# Properties predicted by machine learning for real and hypothetical materials

crystal  space group  theory  mean phonon frequency [cm-1]
potassium tetrafluoroberyllate  P21/c  ML-r2SCAN meta-GGA  299
BaPtSb  F-43m  ML-r2SCAN meta-GGA  87
Cs4RbAu4  I4/m  ML-r2SCAN+rVV10  65
Sr2Lu2O5  Ima2  ML-r2SCAN meta-GGA  267
LaLiTe2  Pm  ML-r2SCAN+rVV10  131
K2LiVS4  Fddd  ML-r2SCAN+rVV10  217
K3Rb3B2S6  P4/n  ML-r2SCAN meta-GGA  217
HgInF5  C2/c  ML-r2SCAN meta-GGA  228